melt-quenched amorphous Si-Al-La-O (cation ratio Si:Al:La = 45:34:21) by ML-r²SCAN+rVV10 (remark: a learned potential made the glass) → formation energy -3.24 eV/atom
melt-quenched amorphous germanium-arsenic-tellurium (17 at.% Ge, 30 at.% As and 53 at.% Te) by ML-r²SCAN with HSE06's shift (remark: a learned potential made the glass; this method failed a lab check) → predicted Tauc gap 0.67 eV
amorphous Mo80Al20 by ML-DFT (r2SCAN) (remark: a learned potential made the glass) → formation energy 0.17 eV/atom
PaCoF2 [Pnma, no. 62], (001) slab by ML-r²SCAN+rVV10 → surface energy 0.66 J/m²